Neural-network predictions for materials that may not exist (not first-principles results).

We ran ML-r2SCAN on a LaRh2/In2AsP(001) Schottky junction and found that its specific interface energy γi is -0.45 J/m2.

We ran ML-r2SCAN on a ScAg4/c-BN(001) Schottky junction and found that its specific interface energy γi is 3.32 J/m2.

When a TaC/3C-SiC(110) Schottky junction is calculated with ML-r2SCAN, the specific interface energy γi is 2.72 J/m2.

When an Yb3Si5/AlGaN2(0001) Schottky junction is calculated with ML-r2SCAN, the specific interface energy γi is 0.96 J/m2.